Machine-learning estimates, not calculations

crystal, method, remark, ideal work of separation (W_sep) [J m⁻²]
P63/mcm Zr5Si3(10-10) on P4mm BaTiO3(110), estimated r²SCAN+rVV10, this method failed a lab check: work of separation, 2.47
TmTl(111)/iron monostannide (101̄0) interface, estimated r²SCAN+rVV10, -, 2.47
R-3m RbTbSe2(11-20) on P4/nmm LaOF(001), estimated r²SCAN+rVV10, -, 0.98
Pm-3m NdHg(111) on Pm-3m HfIr3(111), estimated r²SCAN+rVV10, -, 3.36
tungsten carbide (101̄0)/BaPdS₂(010) interface, estimated r²SCAN+rVV10, this method failed a lab check: work of separation, 1.01
Pm-3m VIr3(100) on Pm-3n V3Sn(100), estimated r²SCAN+rVV10, -, 5.39
platinum(110)/Pd₇Se₂(001) interface, estimated r²SCAN+rVV10, -, 3.24
Pmmn Cu3Sn(100) on P42/mnm TiO2(110), estimated r²SCAN+rVV10, this method failed a lab check: work of separation, 0.58
LuIr₂(111)/cadmium fluoride (111) interface, estimated r²SCAN+rVV10, this method failed a lab check: work of separation, 1.9
titanium monoboride (101)/tellurium dioxide (100) interface, estimated r²SCAN+rVV10, this method failed a lab check: work of separation, 6.11
cubic zinc sulfide (111)B/NaErS₂(0001) interface, estimated r²SCAN+rVV10, -, 0.83
I41/amd YSi2(001) on Pnma PdSi(101), estimated r²SCAN+rVV10, -, 2.11
NbRu(111)/β-Co(111) interface, estimated r²SCAN+rVV10, -, 4.36
β-Co(110)/Sr₂Sn(100) interface, estimated r²SCAN+rVV10, this method failed a lab check: work of separation, 1.79
YAg(111)/Cu₃Al(100) interface, estimated r²SCAN+rVV10, -, 2.56
Pm-3m TiTc(111) on P63/mmc AlTi4N3(0001), estimated r²SCAN+rVV10, -, 4.66
zirconium disilicide (010)/Zr₂Ni(101) interface, estimated r²SCAN+rVV10, -, 4.15
niobium monoxide (100)/LaPb₃(100) interface, estimated r²SCAN+rVV10, -, 2.13
magnesium aluminate (100)/calcium sulfide (100) interface, estimated r²SCAN+rVV10, -, 1.48
P63/mmc TaS2(0001) on I4/mcm Co2B(101), estimated r²SCAN+rVV10, -, 1.56
Pnma TiB(101) on Im-3m Na(100), estimated r²SCAN+rVV10, -, 1.47
Immm V3B4(001) on P63/mmc InGaO3(10-12), estimated r²SCAN+rVV10, this method failed a lab check: work of separation, 3.32
Cmce Ga(100) on P63/mmc Co(10-11), estimated r²SCAN+rVV10, -, 3.48
molybdenum digermanide (001)/hexagonal cadmium sulfide (101̄0) interface, estimated r²SCAN+rVV10, this method failed a lab check: work of separation, 1.19